Note: every value here is a machine-learned estimate of the named method's result; none was calculated or measured. Some random noise has been added.

Here the pair binding energy (neutral pair from neutral constituents, positive if bound) for a nearest-neighbor Ba_Si–Cu_i pair in zinc-blende SiGe (ordered arrangement of the alloy atoms) is given by surrogate DFT-HSE06 as about 2.0 eV.
According to surrogate DFT-HSE06, the pairing energy (neutral pair from neutral constituents, positive if bound) for Zr on Ge's site next to interstitial B in zinc-blende SiGe (F-43m, an ordered alloy) equals 1.9 eV.
The short answer is that the surrogate DFT-HSE06 Eb for neutral pair from neutral constituents (energy cost of separating the pair) for the W_Si-Pd_Si complex in zincblende Si0.5Ge0.5 (F-43m, ordered alloy phase) is 0.6 eV.
Surrogate DFT-HSE06 puts the binding energy (positive if they attract) (between neutral defects) for Ru on Si's site next to Y on Si's site in diamond cubic Si (Fd-3m) at 2.04 eV.
Result for the complex formed when an interstitial Cl atom joins a vacancy whose nearest neighbours include four Sb in Si, surrogate DFT-HSE06 level, neutral-interstitial binding energy: 0.7 eV.
For the binding energy (positive if they attract) (between neutral defects) of B at a substitutional site next to interstitial Zn in elemental silicon-I, surrogate DFT-HSE06 yields about 1.6 eV.
For Si-site Sr complexed with Ge-site Mn in zincblende Si0.5Ge0.5 (an ordered alloy), surrogate DFT-HSE06 gives the binding energy (positive if they attract) (between neutral defects) as 2.2 eV.
The surrogate DFT-HSE06 vacancy-dopant cluster binding energy (amount by which the neutral cluster lies below all its isolated neutral parts) for a cluster of three P and one Bi substituted next to a vacancy in Si is 7.1 eV.
As for a single Cu interstitial held at a cluster of four Ga substituted next to a vacancy in diamond-cubic Ge (Fd-3m, no. 227), the neutral-interstitial binding energy with surrogate DFT-HSE06 comes out at about 2.48 eV.
At the surrogate DFT-HSE06 level, the trap binding energy (last interstitial only, all species neutral, positive if trapped) for C at an interstitial site added to a vacancy with three B on neighbouring lattice sites in Si-I is 3.7 eV.
What does surrogate DFT-HSE06 give for the pairing energy for neutral pair from neutral constituents (positive if bound) of a defect pair of the vacancy and the Nb interstitial in Ge (germanium)? 3.0 eV.
Method: surrogate DFT-HSE06; property: complex binding energy (neutral pair from neutral constituents, > 0 is attractive); structure: the complex formed by a Cr substitutional on Ge and interstitial F (Cr_Ge–F_i) in zinc blende Si0.5Ge0.5 (F-43m, no. 216, ordered alloy phase); value: about 1.65 eV.
This section concerns a vacancy whose nearest neighbours include one Sn and two Al in diamond-cubic Ge (Fd-3m) (remark: all defects neutral), whose total cluster binding energy in surrogate DFT-HSE06 is 1.43 eV.
Using surrogate DFT-HSE06, we find that the pairing energy for neutral pair from neutral constituents (positive if bound) for the iron–palladium complex (Fe_Si–Pdᵢ) in zinc-blende SiGe (compositionally ordered alloy) is 1.6 eV.
What does surrogate DFT-HSE06 give for the E_bind (neutral defects, > 0 is attractive) of Ca on Si's site next to Sc on Si's site in diamond cubic Si (Fd-3m)? about 2.4 eV.
With exchange and correlation described by surrogate DFT-HSE06, the binding energy (positive if they attract) (between neutral defects) for B on Ge's site next to interstitial Nb in diamond-cubic Ge (Fd-3m) is 1.1 eV.
